Learned estimates of DFT results for materials that may not exist

At the ML-DFT-r2SCAN level, ThTc2B2 (thorium technetium boride) [No. 70] shows a formation energy from the elements of -0.48 eV atom⁻¹. At the ML-r2SCAN+rVV10 level, amorphous Si84Sr16 oxynitride with 10% N (remark: a learned potential made the glass) shows a mass density of 2.75 g/cc. At the ML-DFT-r2SCAN level, a (111) slab of Cu3Se3SnTe [No. 47] shows an electron work function of 5.12 eV. According to ML-r2SCAN+rVV10, CuScS2 [C2/m] (remark: without LO-TO splitting) has a highest Γ-point phonon frequency of 364 cm-1. According to ML-r2SCAN+rVV10, the PtTe/1L ZrSe2 junction has an ideal work of separation (unrelaxed) of 0.30 J/m2. According to ML-DFT-r2SCAN, PtSbSe2 [No. 14] has a shear modulus μ of 21.3 GPa. According to ML-r2SCAN+rVV10, the Nb-Mo-Tc compound NbMo2Tc3 [No. 164] has an estimated E_gap of 0.00 eV. According to ML-DFT-r2SCAN, amorphous Ni0.78B0.22 (remark: a learned potential made the glass) has an E_form of -0.07 eV atom⁻¹. At the ML-r2SCAN+rVV10 with HSE06 band edges level, Pb(111) on top of MgPSe3(0001) (remark: this method failed a lab check) shows an E_c − E_F at the interface of 0.51 eV. At the ML-DFT-r2SCAN level, Fe5Pt6Cu [Cmmm] shows a Drude plasma frequency of 5.74 eV. According to ML-DFT-r2SCAN, crystalline MoNb deposited on Al2O3 (remark: a learned potential made the glass) has a work of separation W_sep without relaxation of 2.50 J/m2. According to ML-DFT-r2SCAN, the Pd-La-Rh compound PdLa2Rh6 [No. 191] has a shear modulus μ of 53 GPa. According to ML-r2SCAN+rVV10, InGaP2(100) [zincblende (110)] on a Sr4P2O(001) substrate (remark: this method failed a lab check) has a W_sep of 0.79 J/m2. At the ML-DFT-r2SCAN level, As3BiIn4MgV4 [No. 12] shows an estimated E_gap of 0.00 eV. At the ML-RPBE level, a (110) slab of Zr-Au-In compound Zr12AuIn3 [No. 123] shows a ΔE_H (RPBE) of -0.93 eV. According to ML-r2SCAN with HSE06 band edges, H on N's site in C6H6N2S [P21/c] (remark: further charges may be stable) has a (0/+) CTL above the VBM of 0.40 eV. According to ML-r2SCAN with HSE06's shift, amorphous Sb21Ge11Se51S17 (remark: a learned potential made the glass; this method failed a lab check) has an estimated Tauc gap of 1.66 eV. According to ML-DFT-r2SCAN, Bi3O7Sb [No. 2] has an effective mass of electrons of 0.96 m_e. According to ML-r2SCAN+rVV10, Au(001) on an Y2Si2O7(110) substrate (remark: this method failed a lab check) has a W_sep of 0.77 J/m2. At the ML-DFT-HSE06 level, the (10-10) surface of GeSiO4 [P3121] (from the bulk band edges) shows an IP of 10.12 eV. According to ML-DFT-HSE06, amorphous Sb0.14Te0.57S0.29 (remark: a learned potential made the glass) has an estimated electronic band gap ignoring tail states of 1.30 eV. At the ML-r2SCAN+rVV10 level, Cr(110) on a ZnO(10−10) substrate (remark: this method failed a lab check) shows a W_sep of 2.34 J/m2. At the ML-r2SCAN+U level, Ca2Co3O8 (calcium cobalt oxide) [No. 2] shows a hole effective mass of 4.1 m_e. At the ML-r2SCAN+U level, Cu2NbO8SmSr2 [No. 140] (remark: 4f levels left out) shows an estimated E_gap of 1.22 eV. At the ML-r2SCAN with HSE06 band edges level, the Cu2Sb/CdZnTe2(001) interface (remark: this method failed a lab check) shows an E_c − E_F at the interface of 0.72 eV. According to ML-DFT-r2SCAN, CsMg2Cu3P2 (cesium magnesium copper phosphide) [No. 166] has a shear modulus μ of 22.7 GPa. At the ML-DFT-r2SCAN level, dilute-limit Rh incorporation in bcc elemental tantalum shows an E_sol relative to the pure solute element of -1.49 eV. At the ML-r2SCAN with hybrid band edges level, a 1L MoS2 channel with a Si0.6Zr0.4O1.71N0.19 dielectric (remark: a learned potential made the glass; this method failed a lab check) shows an electron barrier height of 2.18 eV. According to ML-r2SCAN+rVV10, amorphous In0.7Al0.2Ga0.1O1.5 (remark: a learned potential made the glass) has an E of 113 GPa. According to ML-r2SCAN+U, Sr6Co3RuO12 (strontium cobalt ruthenium oxide) [No. 155] has a B_0 of 120 GPa. At the ML-DFT-HSE06 level, K4Ag3F10 (potassium silver fluoride) [No. 139] shows an estimated E_gap of 0.00 eV. At the ML-r2SCAN+U and HSE06 level, IrO6SbSr2 [No. 14] shows a high-frequency dielectric constant of 4.89.